Machine-learning estimates, not calculations

Calculations on the Lu-N pair (Lu_{Hf}–N_{O}) in baddeleyite-type hafnium oxide with ML-HSE06 hybrid DFT (remark: shallow levels aren't counted) yield a (5+/4+) level relative to the valence band maximum of 0.33 eV. With ML-predicted r2SCAN meta-GGA, we obtain for Co_{i} migration in 3C-silicon carbide in F-43m (q=0) a migration barrier of 1.84 eV.